Estimated by a model fitted to DFT

ML-predicted r2SCAN+rVV10 gives HgF2(110) on a DyCl3(010) substrate a work of separation of 0.29 J/m².
ML-predicted r2SCAN+rVV10 gives Pm-3m CoGa(110) on Im-3m Ir3Ge7(110) a work of separation of 2.77 J/m².
ML-predicted r2SCAN+rVV10 gives P63/mmc Ti(0001) on Pa-3 RuTe2(111) (remark: this method failed a lab check: work of separation) a work of separation of 3.36 J/m².
ML-predicted r2SCAN+rVV10 gives CdTe(110) on a BAs(110) substrate a work of separation of 0.69 J/m².
ML-predicted r2SCAN+rVV10 gives SrCeN2(10-14) on a Ca4P2O(001) substrate a work of separation of 0.87 J/m².
ML-predicted r2SCAN+rVV10 predicts that I41md NbAs(101) on P6/mmm AlB2(10-11) has a work of separation of 1.95 J/m².
ML-predicted r2SCAN+rVV10 gives Nb4N5(001) on a Nb5Se4(110) substrate a work of separation of 1.42 J/m².
ML-predicted r2SCAN+rVV10 gives I4/mcm Co2B(101) on I4/mmm MoSi2(001) a work of separation of 4.36 J/m².
ML-predicted r2SCAN+rVV10 predicts that monoclinic MoTe2(001) on a LaRh2(111) substrate has a work of separation of 1.53 J/m².
ML-predicted r2SCAN+rVV10 predicts that HfSiS(001) on a ZnAl2S4(100) substrate (remark: this method failed a lab check: work of separation) has a work of separation of 0.38 J/m².
ML-predicted r2SCAN+rVV10 gives I4/mmm TiGa3(001) on P-3m1 MgO2H2(0001) (remark: this method failed a lab check: work of separation) a work of separation of 0.44 J/m².
ML-predicted r2SCAN+rVV10 gives CdBr2(0001) on a ThOS(001) substrate a work of separation of 0.24 J/m².
ML-predicted r2SCAN+rVV10 predicts that VTc(100) on a CuAu3(111) substrate has a work of separation of 3.63 J/m².
ML-predicted r2SCAN+rVV10 gives MgO(100) on a PtAs2(100) substrate a work of separation of 0.52 J/m².
ML-predicted r2SCAN+rVV10 predicts that Nb3Pt(110) on a BaCO3(101) substrate (remark: this method failed a lab check: work of separation) has a work of separation of 1.11 J/m².
ML-predicted r2SCAN+rVV10 gives Pt2Te3(0001) on a ZrB2(11-20) substrate a work of separation of 1.5 J/m².
ML-predicted r2SCAN+rVV10 gives RuO2(110) on a SrTl(100) substrate a work of separation of 3.12 J/m².
ML-predicted r2SCAN+rVV10 gives HfSiS(001) on a HfSi(110) substrate a work of separation of 0.97 J/m².
ML-predicted r2SCAN+rVV10 predicts that Ru2Si(010) on a CdP2(110) substrate (remark: this method failed a lab check: work of separation) has a work of separation of 2.09 J/m².
ML-predicted r2SCAN+rVV10 gives P42/mnm RuO2(110) on P-3m1 TiTe2(0001) a work of separation of 0.45 J/m².
ML-predicted r2SCAN+rVV10 gives Gd2BiO2(103) on a MnIr(110) substrate a work of separation of 2.32 J/m².
ML-predicted r2SCAN+rVV10 predicts that GaS(0001) on a ThCu2P2(0001) substrate has a work of separation of 0.4 J/m².
ML-predicted r2SCAN+rVV10 gives Hf(0001) on a Pt2Si(112) substrate a work of separation of 4.56 J/m².
ML-predicted r2SCAN+rVV10 predicts that P-3m1 PtSe2(0001) on P-6m2 MoC(10-11) has a work of separation of 1.46 J/m².